All results below come from a machine-learned surrogate that estimates what the named method would give; none is a calculation or measurement. Some random noise has been added.

Density functional theory with ML-r2SCAN puts the relaxed separation energy per unit area for an overlayer of Ru(0001) on Ni2B(101) (CuAl2 structure) with an amount of Cl equivalent to 0.70 ML at the buried interface (remark: not checked against measurements) at 0.9 J/m2.
If ML-r2SCAN is used for WSi2(001) (molybdenum disilicide structure) covered first with 4.9e14 C atoms per square centimetre and then with Al3Sc(111) (remark: not checked against measurements), the resulting relaxed work of adhesion is 2.0 J/m².
What does ML-r2SCAN+rVV10 give for the work of adhesion (energy per area to part the interface into relaxed surfaces, leaving the impurity where the energy is lower) of the Ta(110)/Al-ended Ti2AlN(0001) (211 MAX structure) interface after the addition of O impurities at 5.2e14 cm⁻² (remark: this method has passed no lab check, and failed one on pairs that react)? 2.2 J/m².
Based on ML-r2SCAN+rVV10, the relaxed interfacial work of separation for TiSi2(111) (C49 structure) coated with Au(111), with 13.6 atoms/nm² of F at the boundary (remark: this method has passed no lab check, and failed one on pairs that react) is estimated at 0.4 J/m².
Method: ML-r2SCAN; property: interfacial work of separation; structure: Cu(001) on CaF2(111) (fluorite structure) with 13.1 atoms/nm² of Mg trapped beneath the film (remark: not checked against measurements); value: 0.48 J/m2.
Here the work of separation (relaxed, with the impurity staying on whichever surface gives the lower energy) for the interface between Pt(001) and KCl(110) (rock salt structure) containing an amount of P equivalent to 0.22 ML (remark: not checked against measurements) is given by ML-r2SCAN as 0.07 J/m2.
The separation energy per unit area (after relaxation, impurity kept on the side that minimizes the energy) obtained with ML-r2SCAN+rVV10 for the Fe(110)/rutile-type ZnF2(110) boundary decorated with 9.7e14 Mg atoms per square centimetre (remark: this method failed a lab check: a work of adhesion's change between two substrates) is about 1.1 J/m2.
If you need the relaxed work of adhesion for In(101) bonded to TaN-ended ε-Fe2N-type Ta2N(11-21) with 8.8 atoms/nm² of C in between (remark: this method has passed no lab check, and failed one on pairs that react), ML-r2SCAN+rVV10 gives 1.03 J/m2.
In the case of rock salt-type VC(001) covered first with N at a coverage of 0.83 ML and then with Cr(110) (remark: this method has passed no lab check, and failed one on pairs that react), the relaxed separation work (lower of the values for leaving the impurity on the film or on the substrate) from ML-r2SCAN+rVV10 is 0.8 J/m2.
Applied to V(110) bonded to TiO2(100) (rutile structure) with 0.77 ML of P in between (remark: this method failed a lab check: a work of adhesion's change between two substrates), ML-r2SCAN+rVV10 gives the relaxed separation work as 0.3 J/m².
For reference, the ML-r2SCAN relaxed interfacial work of separation for B-type pentoxide-type Nb2O5(111) covered first with Cl at a dose of 6.9e14 cm^-2 and then with Nb(110) (remark: not checked against measurements) is 0.0 J/m2.
